## CsLiH10S4N4O12 [P-1]
ML-r²SCAN+rVV10 results
modulus of rigidity: 10.0 GPa

## Be3Zr2TiN6 [C2/m]
ML-r2SCAN results
B_0: 210 GPa

## CrSbS4 [C2/m]
ML-r²SCAN+rVV10 and PBEsol+U results
low-frequency dielectric constant: 15.0

## CaTiNb2O8 [P2]
ML-r2SCAN results
low-frequency dielectric constant: 37.7

## tetragonal Pb2ZrTiO6(100) [perovskite (110)]/cubic ZnS(110)
ML-r²SCAN+rVV10 with HSE06 band edges results
valence band offset E_v(Pb2ZrTiO6) − E_v(ZnS): -0.92 eV

## rhombohedral CdCl2(0001)/B3 BeTe(111)B, coincidence cell 2
ML-r²SCAN+rVV10 with HSE06 band edges results
valence band offset E_v(CdCl2) − E_v(BeTe): -4.19 eV

## InAsS3 [Cmc2_1]
ML-r2SCAN results
formation enthalpy: -0.40 eV atom⁻¹

## Ho6Ni2Sb6Rh3 [Immm], (110) surface
ML-RPBE results
H adsorption energy (RPBE): -0.61 eV

## β-Ga2O3/β-AlGaO3 heterostructure on β-Al0.75In0.5Ga0.75O3(−201)
an ML model of a dielectric-dependent hybrid+SOC results
remark: this method failed a lab check
valence band offset E_v(β-Ga2O3) − E_v(β-AlGaO3): 0.16 eV

## GeTe15O32 [Cm]
ML-HSE06+D3 results
formation enthalpy: -1.02 eV atom⁻¹

## hexagonal BN(0001)/hexagonal WTe2(0001)
ML-r²SCAN+rVV10 with HSE06 band edges results
valence band offset E_v(BN) − E_v(WTe2): -1.91 eV

## a-Fe35Co17Zr16B32 (at.%)
ML-r2SCAN results
remark: a learned potential made the glass; the modulus is about 15% above a fully relaxed glass's
Young's modulus of elasticity: 178 GPa